# Machine-learning estimates (not calculations)

formula	symmetry	system	method	remark	result
CeSr3S7	Imm2	-	ML-r2SCAN+rVV10	-	mean electron mass 39 electron masses
gadolinium tantalate (GdTaO4)	P21/c	(010)-oriented surface, from the bulk band edges	ML-DFT-HSE06	-	ionization potential 7.9 eV
CrSnPS10	Immm	-	ML-r2SCAN+rVV10	-	shear modulus 12 GPa
a-SiO2/a-HfO2 (oxide layer: 75% Na + 25% Sr)	-	-	ML-DFT-r2SCAN	a learned potential made the glass; this method failed a lab check; the HfO2 is largely crystalline	threshold shift -1.53 V
TiN on GaP (100)	-	-	ML-DFT-r2SCAN	-	interface energy 1.8 J/m²
amorphous 78Al2O3-22Sc2O3 (mol%)	-	-	an ML model of a learned potential	-	density 3.1 g/cm³
CuMg2P2O8	P21/c	-	ML-r2SCAN and HSE06	-	static permittivity 6.0
TiSnO3	P21/m	N on O's site	ML-r2SCAN+rVV10 with HSE06 band edges	further charges may be stable	transition level above valence band (+1/0) 0.4 eV